Surrogate-model predictions

estimated r²SCAN+rVV10 predicts that a hexagonal Mg (0001)/cubic PdCu$_{3}$ (100) stack has a work of separation of 2.95 J/m².
estimated r²SCAN+rVV10 gives Pm-3m LaMg(110) on Cmc21 Zn2PN3(100) (remark: this method failed a lab check: work of separation) a work of separation of 1.96 J/m².
estimated r²SCAN+rVV10 gives a cubic Rb$_{2}$Se (110)/tetragonal AgAuF$_{4}$ (110) stack a work of separation of 1.2 J/m².
estimated r²SCAN+rVV10 gives a trigonal TiTe$_{2}$ (0001)/fcc Al (111) stack a work of separation of 0.61 J/m².
estimated r²SCAN+rVV10 gives a columbite CaNb$_{2}$O$_{6}$ (010)/rhombohedral MgTiO$_{3}$ (01$\bar{1}$2) stack a work of separation of 1.78 J/m².
estimated r²SCAN+rVV10 predicts that a cubic Ni$_{3}$Ge (111)/cubic LaPd$_{3}$ (111) stack has a work of separation of 2.93 J/m².
estimated r²SCAN+rVV10 predicts that Pm-3m TbZn(110) on P63/mcm Ta5N6(0001) has a work of separation of 2.92 J/m².
estimated r²SCAN+rVV10 gives Al$_{3}$Sc (111) bonded to ilmenite-structured ZnTiO$_{3}$ (0001) (remark: this method failed a lab check: a work of adhesion's change between two substrates) a work of separation of 1.28 J/m².
estimated r²SCAN+rVV10 gives P63/mmc PdTe(0001) on I4/mcm Ir3Si(001) a work of separation of 2.93 J/m².
estimated r²SCAN+rVV10 predicts that P4/mmm PdHg(110) on Pm-3m ZrRh3(111) has a work of separation of 2.99 J/m².
estimated r²SCAN+rVV10 predicts that a TiSi$_{2}$ (021) [Cmcm]/InSe (0001) [P$\bar{6}$m2] stack (remark: this method failed a lab check: work of separation) has a work of separation of 0.27 J/m².
estimated r²SCAN+rVV10 predicts that Co (0001) bonded to orthorhombic perovskite-structured LaInO$_{3}$ (001) (remark: this method failed a lab check: a work of adhesion's change between two substrates) has a work of separation of 1.81 J/m².